Output of a DFT surrogate for known or invented materials (not calculations).

Formula & Symmetry & Case & Functional & E_vac − E_VBM [eV] \\
\hline
magnesium metatitanate (MgTiO3) & R3c & (11-23) surface, from the bulk band edges & ML-HSE06 & 8.32 \\
HfO8Te2(11-1) surface & C2/c & from the bulk band edges & ML-r²SCAN & 8.17 \\
C(BrO3)2 & P21 & (001) surface, from the bulk band edges & ML-r²SCAN & 8.10 \\
Bi2Ge3Pt6S5Se10(102) surface & P2_1/c & from the bulk band edges & ML-r²SCAN+rVV10 & 5.54 \\
yttrium metaborate (YB3O6) & C2 & (30-1) surface, from the bulk band edges & ML-r²SCAN+rVV10 & 7.64 \\
Ba4HfAs4 (barium hafnium arsenide) & P4_2/nmc & (201) surface, from the bulk band edges & ML-r²SCAN+rVV10 & 3.06 \\
KZnAl2P3 (potassium zinc aluminum phosphide) & Ama2 & (010) surface, from the bulk band edges & ML-r²SCAN & 4.20 \\
Sr5CaSe6 & C2/m & (401) surface, from the bulk band edges & ML-r²SCAN+rVV10 & 4.78 \\